Estimates, from a fitted model

For each compound: ML-estimated electrical resistivity [μΩ-cm]; ML-estimated bulk modulus B [gigapascals]; ML-estimated indentation hardness [GPa]; ML-estimated highest phonon frequency ω_max [cm^-1]
SmCr9Si4, 155 150 10.6 448
SmW0.75Au1.25, 81 130 4.50 193
ZrGeP, 41.4 130 8.2 328
OHf, 72 230 16.2 474
Nd2Fe3Si5, 152 130 8.4 423
LaPdTl3, 48.3 64 2.01 158
Sr5B10Co14, 46.0 150 12.2 582
PrPd3Si, 66 120 5.0 328
ScB2Ru2, 62 220 12.6 685
FePt5, 39.5 260 2.17 202
Sb4S3, 132 35 1.01 283
Li5Ba3N, 77 12 1.07 427
HfCu2, 36.1 130 3.95 209
PVAs, 90 150 8.1 435
Al(CoB)2, 59 200 10.3 789
Y5As12Fe19 (P-62m), 263 120 6.0 287